Predictions of a model fitted to DFT for known or invented materials (not simulated directly):

We ran ML-r²SCAN+rVV10 on Ag$_{3}$SbRh$_{2}$F$_{20}$ (space group Cm, No. 8) and found that its bare plasma frequency ω$_{pl}$ is 0.35 eV.
When In2Ag6Ge2Te7S2 (space group P1) is calculated with ML-r²SCAN+rVV10, the bare plasma frequency ω$_{pl}$ is 0.64 eV.
We ran ML-DFT-r2SCAN on BaPd2Ge (space group R-3m) and found that its bare plasma frequency ω$_{pl}$ is 5.49 eV.
When AuIrB$_{2}$ (space group P$\bar{3}$, No. 147) is calculated with ML-DFT-r2SCAN, the bare plasma frequency ω$_{pl}$ is 2.89 eV.
We ran ML-DFT-r2SCAN on Zn$_{2}$Rh$_{4}$FeV (space group P4/mmm, No. 123) and found that its bare plasma frequency ω$_{pl}$ is 2.47 eV.
We ran ML-DFT-r2SCAN on Co$_{8}$Al$_{3}$Be$_{3}$Ti$_{2}$ (space group P4/mmm, No. 123) and found that its bare plasma frequency ω$_{pl}$ is 3.35 eV.
When AlInCo$_{2}$Mn$_{2}$W$_{2}$ (space group P$\bar{4}$m2, No. 115) is calculated with ML-DFT-r2SCAN, the bare plasma frequency ω$_{pl}$ is 2.70 eV.
When Ga$_{4}$Mg$_{2}$Ca (space group Immm, No. 71) is calculated with ML-DFT-r2SCAN, the bare plasma frequency ω$_{pl}$ is 4.83 eV.
When SnAg$_{5}$Sc$_{6}$ (space group Immm, No. 71) is calculated with ML-DFT-r2SCAN, the bare plasma frequency ω$_{pl}$ is 3.38 eV.
When CaYNi20As12 (space group P-6m2) is calculated with ML-DFT-r2SCAN, the bare plasma frequency ω$_{pl}$ is 2.48 eV.
When Pr2Mg3Ta5V2B12 (space group P-3m1) is calculated with ML-DFT-r2SCAN, the bare plasma frequency ω$_{pl}$ is 2.87 eV.
We ran ML-DFT-r2SCAN on PtPdRhHf (space group F$\bar{4}$3m, No. 216) and found that its bare plasma frequency ω$_{pl}$ is 4.24 eV.
When GaZnLaSc (space group P4mm, No. 99) is calculated with ML-DFT-r2SCAN, the bare plasma frequency ω$_{pl}$ is 3.32 eV.
We ran ML-DFT-r2SCAN on AuRu$_{2}$Ta$_{3}$ (space group P4/mmm, No. 123) and found that its bare plasma frequency ω$_{pl}$ is 5.04 eV.
When SrNiIn2 (space group Cmcm) is calculated with ML-DFT-r2SCAN, the bare plasma frequency ω$_{pl}$ is 4.19 eV.
When Zn$_{7}$Au$_{3}$ (space group C2/m, No. 12) is calculated with ML-DFT-r2SCAN, the bare plasma frequency ω$_{pl}$ is 7.98 eV.
When Zn$_{2}$MgLa (space group P6$_{3}$/mmc, No. 194) is calculated with ML-DFT-r2SCAN, the bare plasma frequency ω$_{pl}$ is 3.43 eV.
We ran ML-DFT-r2SCAN on Zn4FeMo2Rh21 (space group P4/mmm) and found that its bare plasma frequency ω$_{pl}$ is 4.01 eV.
When AlGaIr$_{4}$Fe$_{2}$ (space group P4/mmm, No. 123) is calculated with ML-DFT-r2SCAN, the bare plasma frequency ω$_{pl}$ is 4.51 eV.
When Zn$_{5}$Pt$_{2}$Ba (space group Immm, No. 71) is calculated with ML-DFT-r2SCAN, the bare plasma frequency ω$_{pl}$ is 4.85 eV.
When Pd$_{4}$CdNbMgCe$_{2}$ (space group I$\bar{4}$2m, No. 121) is calculated with ML-DFT-r2SCAN, the bare plasma frequency ω$_{pl}$ is 2.36 eV.
We ran ML-DFT-r2SCAN on Zn$_{4}$AuPt$_{2}$ (space group Cmcm, No. 63) and found that its bare plasma frequency ω$_{pl}$ is 6.07 eV.
We ran ML-DFT-r2SCAN on Dy2MgCo2 (space group Immm) and found that its bare plasma frequency ω$_{pl}$ is 2.22 eV.
We ran ML-DFT-r2SCAN on WRh$_{3}$Ga$_{3}$Li$_{5}$ (space group C2/m, No. 12) and found that its bare plasma frequency ω$_{pl}$ is 3.64 eV.